Machine-learning estimates, not calculations

surrogate r2SCAN predicts that the Re–vacancy pair moving on the Zn sublattice in zinc blende ZnS (charge state -1) has a migration barrier of 1.86 eV.
estimated HSE06 gives F replacing O next to the Cr interstitial ($\mathrm{F_{O}}$–$\mathrm{Cr_{i}}$) in α-Al$_2$O$_3$ (R$\bar{3}$c) a complex binding energy for ($\mathrm{F_{O}}$-$\mathrm{Cr_{i}}$)$^{3+}$ formed from $\mathrm{F_{O}}^{+}$ + $\mathrm{Cr_{i}}^{2+}$ (positive means attraction) of -0.7 eV.
estimated HSE06 predicts that Mg replacing Si next to P replacing N ($\mathrm{Mg_{Si}}$–$\mathrm{P_{N}}$) in β-Si$_3$N$_4$ (P6$_3$/m) (remark: shallow levels aren't counted) has a double acceptor level (-/2-) above E$_v$ of 2.87 eV.
surrogate HSE06 predicts that Si on Zr's site next to interstitial Cu in monoclinic ZrO2 (P21/c) (remark: shallow levels aren't counted) has a transition level (+/-) above E$_v$ of 4.3 eV.
estimated HSE06 predicts that Sc replacing Ti next to a vacancy on the Ti sublattice ($\mathrm{Sc_{Ti}}$–$\mathrm{V_{Ti}}$) in rutile TiO$_2$ (P4$_2$/mnm) (remark: shallow levels aren't counted) has an acceptor level (0/-) above E$_v$ of 0.59 eV.
ML-predicted HSE06 predicts that Ca on B's site next to Si on B's site in cubic BAs (F-43m) (remark: shallow levels aren't counted) has a donor level (+/0) above E$_v$ of 0.24 eV.
ML-HSE06 gives Be replacing Hf next to Sr replacing Hf ($\mathrm{Be_{Hf}}$–$\mathrm{Sr_{Hf}}$) in monoclinic HfO$_2$ (P2$_1$/c) (remark: shallow levels aren't counted) a transition level (2-/4-) above E$_v$ of 2.41 eV.
ML-predicted HSE06 predicts that Mg on Sn's site next to Y on Sn's site in rutile SnO2 (P42/mnm) (remark: shallow levels aren't counted) has a triple acceptor level (2-/3-) above E$_v$ of 2.13 eV.
estimated HSE06 predicts that Ga on Sc's site next to S on O's site in cubic Sc2O3 (Ia-3) has a complex binding energy for neutral pair from neutral constituents (positive means attraction) of 1.02 eV.
ML-r2SCAN predicts that the La–vacancy pair moving on the Ag sublattice in fcc Ag has a migration barrier of 1 eV.
estimated HSE06 gives In replacing Ga next to Ti replacing Ga ($\mathrm{In_{Ga}}$–$\mathrm{Ti_{Ga}}$) in wurtzite GaN a complex binding energy for E$_F$ at midgap (positive means attraction) of 0.07 eV.
estimated HSE06 predicts that a vacancy on the P sublattice next to the F interstitial ($\mathrm{V_{P}}$–$\mathrm{F_{i}}$) in ZB InP has a complex binding energy for E$_F$ at midgap (positive means attraction) of 1.36 eV.
ML-predicted HSE06 gives La replacing In next to Li replacing In ($\mathrm{La_{In}}$–$\mathrm{Li_{In}}$) in monoclinic InGaZnO$_4$ (P2/m) (an ordered alloy) (remark: shallow levels aren't counted) an acceptor level (0/-) above E$_v$ of 0.91 eV.
surrogate HSE06 predicts that interstitial As ($\mathrm{As_{i}}$) diffusion in rock salt MgO (charge state 0) has a migration barrier of 0.66 eV.
estimated HSE06 gives As replacing In next to Ca replacing In ($\mathrm{As_{In}}$–$\mathrm{Ca_{In}}$) in bixbyite In$_2$O$_3$ (remark: shallow levels aren't counted) a double donor level (2+/+) above E$_v$ of 0.21 eV.
ML-HSE06 gives Mg replacing B next to P replacing N ($\mathrm{Mg_{B}}$–$\mathrm{P_{N}}$) in h-BN (P6$_3$/mmc) a complex binding energy for ($\mathrm{Mg_{B}}$-$\mathrm{P_{N}}$)$^{0}$ formed from $\mathrm{Mg_{B}}^{0}$ + $\mathrm{P_{N}}^{0}$ (positive means attraction) of 1.41 eV.
ML-estimated HSE06 gives C on O's site next to Sc on Ge's site in alpha-quartz GeO2 (P3121) a complex binding energy for E$_F$ at the CBM (positive means attraction) of -1.62 eV.
surrogate HSE06 gives Cd replacing La next to a vacancy on the La sublattice ($\mathrm{Cd_{La}}$–$\mathrm{V_{La}}$) in A-La$_2$O$_3$ (remark: shallow levels aren't counted) a transition level (2-/4-) below E$_c$ of 3.49 eV.
ML-HSE06 gives interstitial H next to interstitial N in wurtzite AlN (P63mc) a complex binding energy for neutral pair from neutral constituents (positive means attraction) of 3.86 eV.
estimated HSE06 gives Al replacing Si next to Pd replacing Si ($\mathrm{Al_{Si}}$–$\mathrm{Pd_{Si}}$) in 4H-SiC (P6$_3$mc) a complex binding energy for E$_F$ at the VBM (positive means attraction) of 0.4 eV.
ML-estimated HSE06 predicts that F replacing S next to the Mn interstitial ($\mathrm{F_{S}}$–$\mathrm{Mn_{i}}$) in 2H-MoS$_2$ has a complex binding energy for ($\mathrm{F_{S}}$-$\mathrm{Mn_{i}}$)$^{0}$ formed from $\mathrm{F_{S}}^{0}$ + $\mathrm{Mn_{i}}^{0}$ (positive means attraction) of 1.2 eV.
ML-predicted r2SCAN gives Pd migration by the vacancy mechanism in TiSi2 (Fddd) (C54, on Si's site, paired with a vacancy of Si) a migration barrier of 1.16 eV.
ML-predicted HSE06 predicts that the F–vacancy pair ($\mathrm{F_{C}}$–$\mathrm{V_{C}}$) in diamond (C) (remark: shallow levels aren't counted) has a donor level (+/0) below E$_c$ of 3.44 eV.
estimated HSE06 gives Ag on Si's site next to interstitial vanadium (V, which isn't a vacancy) in diamond cubic Si (Fd-3m) a complex binding energy for E$_F$ at the CBM (positive means attraction) of 1.89 eV.
ML-estimated HSE06 gives Na replacing Zr next to the F interstitial ($\mathrm{Na_{Zr}}$–$\mathrm{F_{i}}$) in zircon-type ZrSiO$_4$ a complex binding energy for ($\mathrm{Na_{Zr}}$-$\mathrm{F_{i}}$)$^{+}$ formed from $\mathrm{Na_{Zr}}^{0}$ + $\mathrm{F_{i}}^{+}$ (positive means attraction) of 1.57 eV.
ML-estimated HSE06 gives Zn replacing Ga next to the Cr interstitial ($\mathrm{Zn_{Ga}}$–$\mathrm{Cr_{i}}$) in CuAu-I ordered InGaAs$_2$ (P$\bar{4}$m2) (an ordered alloy) a complex binding energy for neutral pair from neutral constituents (positive means attraction) of 1.13 eV.
ML-estimated HSE06 predicts that S replacing O next to Sc replacing Sn ($\mathrm{S_{O}}$–$\mathrm{Sc_{Sn}}$) in tetragonal SnO has a complex binding energy for E$_F$ at the VBM (positive means attraction) of 0.15 eV.
estimated r2SCAN predicts that interstitial F ($\mathrm{F_{i}}$) diffusion in cuprite Cu$_2$O (charge state +1) has a migration barrier of 0.86 eV.
ML-estimated HSE06 predicts that N replacing Si next to Sb replacing Si ($\mathrm{N_{Si}}$–$\mathrm{Sb_{Si}}$) in zinc blende SiGe (F$\bar{4}$3m) (an ordered alloy) has a complex binding energy for neutral pair from neutral constituents (positive means attraction) of 0.99 eV.
surrogate HSE06 gives Cl replacing P next to the vanadium interstitial in 3C-GaP a complex binding energy for ($\mathrm{Cl_{P}}$-$\mathrm{vanadium_{i}}$)$^{3+}$ formed from $\mathrm{Cl_{P}}^{2+}$ + $\mathrm{vanadium_{i}}^{+}$ (positive means attraction) of -0.49 eV.
ML-HSE06 gives B replacing Zr next to Si replacing Zr ($\mathrm{B_{Zr}}$–$\mathrm{Si_{Zr}}$) in monoclinic HfZrO$_4$ (Pc) (an ordered alloy) a complex binding energy for ($\mathrm{B_{Zr}}$-$\mathrm{Si_{Zr}}$)$^{3-}$ formed from $\mathrm{B_{Zr}}^{-}$ + $\mathrm{Si_{Zr}}^{2-}$ (positive means attraction) of 0.63 eV.
ML-r2SCAN gives interstitial Zr ($\mathrm{Zr_{i}}$) diffusion in zinc blende ZnTe (charge state +2) a migration barrier of 1.42 eV.